Machine-learning estimates for known or invented materials (not calculations)

Cu2SbGaTe4 [Ccc2], C on Sb's site, in the growth that favours it most; ML-r2SCAN with HSE06 band edges (remark: further charges may be stable); ΔH_f (E_F = E_VBM + E_g/2) 2.64 eV
Cu2InAlTe4 [I-4], Fe on Cu's site, in the growth that favours it most; ML-r2SCAN+rVV10 with HSE06 band edges (remark: further charges may be stable); ΔH_f (E_F = E_VBM + E_g/2) 0.74 eV